Surrogate-model predictions

Q: What does ML-estimated HSE06 give for substitutional In on the Zr site paired with K at a site normally held by Zr at nearest-neighbour distance in monoclinic ZrO2 (remark: shallow levels aren't counted)?
A: The energy of the 0/-2 transition below the conduction band bottom is 3.97 eV.

Task: estimate the ML-predicted HSE06 result for a nearest-neighbor pair of iron replacing a magnesium atom and arsenic substituting for oxygen in rock-salt MgO (remark: shallow levels aren't counted).
Answer: transition level below conduction band (+2/+1) 5.09 eV

Q: What does ML-predicted HSE06 give for substitutional strontium on the gallium sublattice beside molybdenum at a gallium site in β-Ga2O3 (remark: shallow levels aren't counted)?
A: The +1/0 level, VBM-referenced is 2.42 eV.

Q: What does ML-HSE06 give for a complex of Br on the C site and Cd on the C site in cubic diamond (C)?
A: The binding energy (positive if they attract) (between neutral defects) is 6.36 eV.

Q: What does ML-predicted HSE06 give for an extra Cl atom between lattice sites in the first coordination shell of a single O vacancy in zircon-type ZrSiO4?
A: The Fermi-level-dependent binding energy at mid-gap is 2.54 eV.

Task: estimate the ML-HSE06 result for Sc at a Si site next to Sr at a Si site in β-Si3N4.
Answer: fixed-charge binding energy (q = -3) -0.97 eV

Task: estimate the estimated HSE06 result for the P-on-O substitution paired with As at a site normally held by Hf at nearest-neighbour distance in monoclinic HfO2 (P21/c).
Answer: neutral-state association energy 3.4 eV

Task: estimate the ML-estimated HSE06 result for Fe on Ga's site next to Hf on Ga's site in wurtzite GaN (P63mc).
Answer: pair binding energy for a Fermi level at the conduction band's bottom 0.7 eV

Task: estimate the estimated HSE06 result for the Cu_i-Na_i complex in c-Si.
Answer: E_B (neutral) 0.37 eV

Task: estimate the ML-estimated HSE06 result for a nearest-neighbor pair of Li on the Ga site and C substituting for Ga in ZB GaAs (remark: shallow levels aren't counted).
Answer: location of ε(0/-1) above the valence band edge 0.14 eV

Q: What does ML-estimated r2SCAN give for Sc hopping via vacancies in Cu (Fm-3m) (fcc, on Cu's site, paired with a vacancy of Cu)?
A: The long-range migration barrier is 0.83 eV.

Task: estimate the ML-HSE06 result for Re substituting for La and Na at an interstitial site side by side in hexagonal La2O3 (P-3m1).
Answer: binding energy (Fermi level at the conduction band's bottom) 0.78 eV

Task: estimate the surrogate HSE06 result for P substituting for Si and S at a site normally held by Ge on neighbouring sites in zinc-blende SiGe (F-43m) (an ordered alloy).
Answer: complex binding energy with E_F at the valence band's top -0.41 eV

Task: estimate the ML-predicted HSE06 result for Hf on Sn's site next to a vacancy of Sn in rutile SnO2 (P42/mnm).
Answer: association energy for Hf_Sn(0) + v_Sn(-1) → Hf_Sn–v_Sn(-1) 1.16 eV

Task: estimate the surrogate HSE06 result for interstitially diffusing Pd carrying total charge +2 in zinc-blende ZnTe.
Answer: kinetic barrier to long-range diffusion 0.72 eV

Task: estimate the ML-HSE06 result for Sr on Al's site next to Zr on Al's site in w-AlN (remark: shallow levels aren't counted).
Answer: distance of the +2/+1 level below the conduction band 5.23 eV

Q: What does ML-predicted HSE06 give for a single Cr interstitial in the first coordination shell of the P_In substitutional defect in zinc-blende InP?
A: The binding energy for P_In(0) + Cr_i(0) → P_In–Cr_i(0) is 1.21 eV.

Task: estimate the ML-predicted HSE06 result for Al on Y's site next to P on O's site in bixbyite Y2O3 (remark: shallow levels aren't counted).
Answer: thermodynamic charge transition level (0/-1) from the valence band 2.92 eV

Q: What does ML-estimated HSE06 give for W migration by the vacancy mechanism in Al2O3 (R-3c) (corundum, on Al's site, paired with a vacancy of Al, charge -2)?
A: The hopping barrier for long-range diffusion is 2.84 eV.

Q: What does estimated r2SCAN give for migration of interstitial Ag in Cu2O (Pn-3m) (cuprite, charge +1)?
A: The hopping barrier for long-range diffusion is 0.29 eV.

Task: estimate the ML-HSE06 result for a complex of the Mn_i defect and the Cl-on-C substitution at nearest-neighbour separation in 4H-SiC (P63mc) (remark: shallow levels aren't counted).
Answer: E_C − ε(+1/0) 0.86 eV

Task: estimate the estimated HSE06 result for substitutional P on the Si site paired with a single K interstitial at nearest-neighbour distance in α-quartz SiO2 (P3221).
Answer: binding energy of the neutral pair 3.98 eV

Task: estimate the ML-HSE06 result for a complex of a vanadium interstitial defect and interstitial Zn in wurtzite zinc monoxide (P6₃mc, hexagonal) (remark: shallow levels aren't counted).
Answer: trap level Et − Ev (+4/+3) 1.19 eV

Task: estimate the ML-predicted HSE06 result for the Ca_Ga substitutional defect as a nearest neighbour of one Ga atom in place of a host Zn atom in crystalline InGaZnO4, with Ga and Zn ordered in rows (remark: shallow levels aren't counted).
Answer: transition level below conduction band (+1/0) 2.79 eV